Approximate values: calculated results with some random noise added.

System: Cmcm YGe (001) on Cmc2_1 strontium bismuth tantalate (100) (remark: this method failed a lab check: a barrier's change between two metals on one substrate); functional: approximate r²SCAN+rVV10 with HSE06 band edges; p-type barrier height: about 3.09 eV.
Result for I4/mmm diplatinum silicide (112) on Pmc2_1 InGaN2 (100) [wurtzite (11-20)] (remark: this method failed a lab check: a barrier's change between two metals on one substrate), approximate r²SCAN+rVV10 with HSE06 band edges level, p-type barrier height: about 2.07 eV.
[approximate r²SCAN with HSE06 band edges] The p-type barrier height for the germanium (111)–Pd5B2 interface (remark: this method failed its lab check) is 0.44 eV.
Estimated p-type barrier height for niobium (110)/1L-phosphorene (remark: the sheet didn't stay whole; this method failed a lab check: a barrier's change between two contacts, against spectra) (approximate r²SCAN+rVV10 with HSE06 band edges): about 1.05 eV.
Checked the approximate r²SCAN with HSE06 band edges p-type barrier height for a-Al2O3 covered by largely disordered AuZr, with 7 interfacial O atoms per nm² (remark: a learned potential made the glass; doubtful) and got about 4.80 eV.
Note that the approximate r²SCAN+rVV10 with HSE06 band edges p-type barrier height for Fm-3m NiSi2(110) on F-43m BP(110) (remark: this method failed a lab check: a barrier's change between two metals on one substrate) is 1.57 eV.
[approximate r²SCAN with HSE06 band edges] The p-type barrier height for the α-Ga2O3 (11-20)–gadolinium diboride interface (remark: this method failed its lab check; 4f levels left out) is about 4.96 eV.
Property: p-type barrier height; system: Fm-3m iridium (110) on P2_13 ruthenium monosilicide (110) (remark: this method failed a lab check: a barrier's change between two metals on one substrate); approximate r²SCAN+rVV10 with HSE06 band edges value: 0.37 eV.
Our approximate r²SCAN+rVV10 with HSE06 band edges estimate of the p-type barrier height for Ta2Se/1L-SnO (remark: this method failed a lab check: a barrier's change between two contacts, against spectra) is about 2.20 eV.
Density functional theory with approximate r²SCAN with HSE06 band edges puts the p-type barrier height for the gallium arsenide (110)–niobium nitride interface (remark: this method failed a lab check: a barrier's change between two contacts on one III–V crystal; this method failed a lab check: a barrier's change between two nitrides or other such compounds on Si or Ge) at about 0.71 eV.
